Learned estimates of DFT results:

Q: What does ML-r²SCAN give for the (110) orthorhombic Mo5Bi surface in Cmmm?
A: The work function is 4.3 eV.

Q: What does ML-r²SCAN give for a HfGa3 contact to InP(110)?
A: The energy per unit interface area is 0.8 J m⁻².

Task: estimate the ML-r2SCAN+rVV10 result for monoclinic C12H21NO in P21.
Answer: estimated E_gap 4.8 eV

Q: What does ML-r2SCAN+rVV10 give for the interface between Au(111) and Nb2C(01−11) (anti-CdI2 type) (remark: this method failed a lab check)?
A: The ideal work of separation (W_sep) is 3.0 J m⁻².

Task: estimate the ML-r2SCAN+rVV10 with HSE06 band edges result for the interface between Ag(001) and SrMoO4(001) (scheelite type).
Answer: electron injection barrier 0.8 eV

Q: What does ML-r2SCAN+rVV10 give for ZnInAlS4 in R3m (remark: without LO-TO splitting)?
A: The highest optical phonon frequency at Γ is 461 1/cm.

Q: What does ML-r²SCAN give for orthorhombic HfZn2Co6Pd8Rh2 in Fmmm?
A: The ħω_p is 3.9 eV.

Task: estimate the ML-HSE result for the (0001) trigonal sodium metaniobate surface in P-31c (from the bulk band edges).
Answer: ionization potential 6.5 eV

Task: estimate the ML-r2SCAN with HSE06's shift result for a-HfBaON (32.4 at.% Hf, 3.2 at.% Ba, 57.3 at.% O and 7.1 at.% N) (remark: a learned potential made the glass; this method failed a lab check).
Answer: estimated optical band gap Eg from the Tauc plot 4.3 eV

Task: estimate the ML-r2SCAN with hybrid band edges result for an Y0.7La0.3O1.09N0.27 gate dielectric on GaAs (remark: a learned potential made the glass; this method failed a lab check).
Answer: conduction-band offset ΔEc (insulator relative to the semiconductor) 1.3 eV

Task: estimate the ML-r²SCAN result for amorphous germanium gallium oxide (Ge0.5Ga0.5O1.75) (remark: a learned potential made the glass).
Answer: static relative permittivity εr 9

Q: What does ML-r2SCAN+rVV10 give for triclinic C7H6S5 in P-1 (remark: without LO-TO splitting)?
A: The highest optical phonon frequency at Γ is 2992 1/cm.

Task: estimate the ML-r2SCAN+rVV10 result for amorphous zirconium boron titanium oxide (Zr0.5B0.27Ti0.23O1.865) (remark: a learned potential made the glass).
Answer: density ρ 4.4 g/cm3

Q: What does ML-r²SCAN give for ReTi/HfSiO4, interfacial oxygen 2 nm⁻² (remark: a learned potential made the glass)?
A: The work of adhesion Wad for rigid separation is 2.5 J m⁻².

Task: estimate the ML-r²SCAN result for TaGe in Cmcm.
Answer: bulk resistivity at room temperature 47 uOhm cm

Task: estimate the ML-HSE result for amorphous magnesium aluminum tantalum oxide (Mg0.49Al0.41Ta0.1O1.355) (remark: a learned potential made the glass).
Answer: estimated Eg (with band tails) 5.0 eV

Q: What does ML-r2SCAN+rVV10 with HSE06 band edges give for interstitial Hg in Rb3BaTl3Hg3Se10 in P-1 (in the growth that favours it most) (remark: further charges may be stable)?
A: The defect formation enthalpy with the Fermi energy at midgap is 0.8 eV.

Task: estimate the ML model of a dielectric-dependent hybrid + SOC result for the β-(Al0.75In0.25)2O3/β-(In0.125Ga0.875)2O3 heterojunction (substrate: β-Ga2O3(001)) (remark: this method failed a lab check).
Answer: barrier height for electrons going from the first layer to the second layer -0.9 eV

Task: estimate the ML-r2SCAN+rVV10 result for the (100) orthorhombic CdZnSTe surface in Pca21.
Answer: surface formation energy 0.4 J m⁻²

Task: estimate the ML-r²SCAN result for Co10Ru2Pd4C3 in I4/mmm.
Answer: bulk modulus B0 216 GPa

Task: estimate the ML-r2SCAN+rVV10 result for monoclinic VRhO4 in C2/c.
Answer: electron effective mass m* 1.8 m_e

Task: estimate the ML-r2SCAN+rVV10 with HSE06 band edges result for P(Si) in monoclinic Yb2SiS4 in P21/m (remark: further charges may be stable).
Answer: (1+/0) thermodynamic transition level above the valence band edge 1.1 eV

Task: estimate the ML-r2SCAN+rVV10 with HSE06 band edges result for Ba3V2O8(01-12) covered by Cs2PtC2(10-10).
Answer: barrier height for holes going from the film to the substrate 4.3 eV

Q: What does ML-r2SCAN+rVV10 give for monoclinic ZnSb2 in P21/c?
A: The mean κ_lat at 300 K with no phonon–isotope scattering (r2SCAN phonon BTE) is 7 W/m-K.